Machine-learning estimates for real and hypothetical materials (not first-principles results).

When monolayer GaTe on Sb(0001) is calculated with ML-r2SCAN+rVV10, the unrelaxed work of separation is 0.2 J/m².

When monolayer GaS on TaN(100) is calculated with ML-r2SCAN+rVV10, the unrelaxed work of separation is 2.1 J/m².

We ran ML-r2SCAN+rVV10 on the Co(10-10)–1L-SnSe interface and found that its unrelaxed work of separation is 2.6 J/m².

When the HfSiS–1L-GeSe interface is calculated with ML-r2SCAN+rVV10, the unrelaxed work of separation is 0.4 J/m².